Approximate values: calculated results with some random noise added.

Method: approximate r2SCAN meta-GGA; property: three-dimensional migration energy; structure: vacancy-mediated zirconium diffusion on the gallium sublattice in zinc-blende GaAs (2- charge state); value: about 1.91 eV.
Density functional theory with approximate r2SCAN meta-GGA puts the impurity energy in bulk Si$_{0.5}$Ge$_{0.5}$ relative to bulk silicon for Cl as an interstitial at the interface of Si0.5Ge0.5 on Si(110) (1.19×10¹⁴ per cm²) (remark: the alloy is an ordered stand-in) at about -0.22 eV.
If approximate r2SCAN meta-GGA is used for the (Y$_{\mathrm{Hf}}$ + Mg$_{\mathrm{Hf}}$) complex in monoclinic HfO$_{2}$ (#14), the resulting transition level (3-/-) above E$_{v}$ is 0.57 eV.
The table lists the approximate r2SCAN+rVV10 work of separation for B1 LaBi (100) on t-HfO$_{2}$ (001) (remark: this method failed a lab check: work of separation) as 0.55 J/m^2.
With the approximate r2SCAN with HSE06 band edges functional, the p-type barrier height for crystalline TaZrN$_{2}$/a-Al$_{2}$O$_{3}$, interfacial oxygen 2 nm⁻² (remark: a learned potential made the glass; doubtful) works out to 3.71 eV.
Question: For a PbO/HfS$_{3}$ heterobilayer (remark: this method failed a lab check: barrier for holes), what is the valence-band edge of HfS$_{3}$ above that of PbO in approximate r2SCAN+rVV10 with HSE06 band edges? Answer: -1.0 eV.
The short answer is that the approximate r2SCAN+rVV10 with HSE06 band edges conduction-band edge of Cu$_{2}$WS$_{4}$ above that of WTe$_{2}$ for a Cu$_{2}$WS$_{4}$/WTe$_{2}$ heterobilayer is about -0.01 eV.
The conduction-band edge of SrAl$_{4}$O$_{7}$ above that of Bi$_{2}$TeO$_{6}$ for the monoclinic SrAl$_{4}$O$_{7}$ (100)/orthorhombic Bi$_{2}$TeO$_{6}$ (110) heterointerface, according to approximate r2SCAN+rVV10 with HSE06 band edges, is about 2.84 eV.
This section concerns Re in hcp Co at 500 K, whose grain boundary segregation free energy in approximate r2SCAN meta-GGA is 0.05 eV.
